Crystal & Symmetry & Case & Theory & Remark & Result \\
\hline
Ba$_{3}$Ni$_{2}$Sb$_{4}$(10$\bar{1}$) surface & C2/m & - & ML-r²SCAN & - & work function φ 3.30 eV \\
LaY$_{3}$Al$_{8}$Ge$_{8}$ & Pmm2 & - & ML-r²SCAN & - & estimated energy gap 0.00 eV \\
GaN (10$\bar{1}$0) (wurtzite structure)–CuAu (101) interface & - & - & ML-r2SCAN+rVV10 with HSE06 band edges & - & Schottky barrier to the conduction band 1.58 eV \\
YIr$_{2}$In$_{7}$ & C2/m & - & ML-r²SCAN & - & enthalpy of formation -0.37 eV atom⁻¹ \\
BaTiO3/Sr0.5Pb0.5HfO3 on GdScO3(001) & - & - & an ML model of a dielectric-dependent hybrid with spin–orbit coupling & this method failed a lab check & CBO (Sr$_{0.5}$Pb$_{0.5}$HfO$_{3}$ − BaTiO$_{3}$) 1.32 eV \\
CeCrO4Cl & R3m & - & ML-r²SCAN & - & electron effective mass 5.6 m_e \\
Hf$_{4}$MnIr$_{3}$ & I4/mmm & - & ML-r²SCAN & - & Drude plasma energy ħΩ_p 4.06 eV \\
Hf$_{2}$Au/4H-SiC (000$\bar{1}$) interface & - & - & ML-r²SCAN & - & γ$_{int}$ 1.41 J m-2 \\
P63/mmc La(0001) on I-42d CaGeN2(001) & - & - & ML-r2SCAN+rVV10 with HSE06 band edges & this method failed a lab check & Schottky barrier to the conduction band 1.83 eV \\
amorphous SiO$_{2}$/HfO$_{2}$ gate stack with 75% Ba–25% Zr oxide dipole layer & - & - & ML-r²SCAN & a learned potential made the glass; this method failed a lab check; the HfO2 is largely crystalline & threshold voltage shift ΔV$_{th}$ -1.134 V \\
Cs (110)/Na$_{2}$PtO$_{2}$ (010) interface & - & - & ML-r2SCAN+rVV10 & this method failed a lab check & separation work 0.50 J m-2 \\
RuIr$_{3}$In$_{8}$(211) surface & Pm$\bar{3}$m & - & ML-BEEF-vdW, on RPBE's structures & - & H adsorption energy (BEEF-vdW) -0.41 eV \\
CsKAgNbS$_{4}$ & C2/c & - & ML-r²SCAN & - & estimated energy gap 2.41 eV \\
YZr3In16Pt4 & P4/mmm & - & ML-r²SCAN & - & bulk modulus 90 GPa \\
amorphous Ge$_{8}$Se$_{67}$Te$_{25}$ & - & - & ML-r²SCAN & a learned potential made the glass & DC dielectric constant 14.7 \\
Al$_{7}$AsRh$_{6}$ & P4/nmm & - & ML-r²SCAN & - & bulk modulus 147 GPa \\
YNb3N6 & R3 & - & ML-r²SCAN & - & enthalpy of formation -1.23 eV atom⁻¹ \\
NaBr (100)/CaO (100) heterointerface & - & - & ML-r2SCAN+rVV10 with HSE06 band edges & - & VBO (NaBr − CaO) -1.20 eV \\
AgBeAs & P4/nmm & - & ML-r²SCAN & - & total (electronic + ionic) dielectric constant 22.9 \\
Ca7ZnZr12O32 & Cm & (110) surface, from the bulk band edges & ML-r²SCAN & - & ionization potential 6.34 eV \\
amorphous 84.4WO$_{3}$-15.6Li$_{2}$O (mol%) & - & - & ML-r²SCAN & a learned potential made the glass & DC dielectric constant 10.6 \\
Th2Al & I4/mcm & (211) surface & ML-r²SCAN & - & work function φ 3.45 eV \\
LuPSe$_{3}$Te & P$\bar{1}$ & $\mathrm{F_{Se}}$ & ML-r2SCAN+rVV10 with HSE06 band edges & further charges may be stable & (+/0) charge transition level above the VBM 0.60 eV \\
crystalline MoVN$_{2}$/a-HfO$_{2}$, with 2 interfacial O atoms per nm² & - & - & ML-r²SCAN & a learned potential made the glass; this method failed a lab check & eWF 4.64 eV \\